Rough figures, taken from calculations and perturbed at random

- HfO2 [Pca21], single N atom replacing O with Sc at a site normally held by Hf as its nearest neighbour: approximate HSE06 (remark: the host may rearrange around N_O–Sc_Hf(+4); N_O–Sc_Hf(+4) may not be converged; the host may rearrange around N_O(+5); N_O(+5) may not be converged) fixed-charge binding energy (q = +4) 1.58 eV